README: all listed values are machine-learned estimates of what the stated method would give and should not be cited as calculations or measurements. Some random noise has been added.

The table lists the surrogate DFT-r2SCAN bulk-to-interface segregation energy for Os on Si (110) with one tin atom in place of a host Si atom at the interface (remark: an idealized interface) as 0.17 eV.
In this work, the segregation energy (best interface site versus semiconductor bulk, negative values favour pile-up) for the ruthenium interstitial at the buried interface of ScB12-covered Si (001) (remark: an idealized interface) at the surrogate DFT-r2SCAN level is -1.9 eV.
Our surrogate DFT-r2SCAN estimate of the bulk-to-interface transfer energy (dopant energy at the best interface site minus that in the semiconductor) for zinc on the Ge sublattice sitting between the Sc3Si5 (AlB2 type with ordered vacancies) film and the Ge (001) surface (remark: an idealized interface) is -1.3 eV.
Our surrogate DFT-r2SCAN estimate of the bulk-to-interface transfer energy (dopant energy at the best interface site minus that in the semiconductor) for an extra palladium atom between lattice sites sitting between the MoSi2 film and the Ge (111) surface (remark: an idealized interface) is -1.9 eV.
Surrogate DFT-r2SCAN dopant segregation energy (positive if the dopant prefers the semiconductor interior to every interface site) for an extra copper atom between lattice sites sitting between the Tm0.7Al0.3O0.91N0.39 film and the SiGe3 (001) surface (remark: an idealized interface; a learned potential made the glass): about -1.72 eV.
